Machine-learning estimates, not calculations

θ-alumina [C2/m], Ta interstitial migration, +4 charge state
functional: ML-predicted HSE06 hybrid DFT
migration barrier: 1.9 eV

monoclinic zirconia [P2<sub>1</sub>/c], vanadium interstitial migration, +4 charge state
functional: ML-r2SCAN meta-GGA
migration barrier: 2.21 eV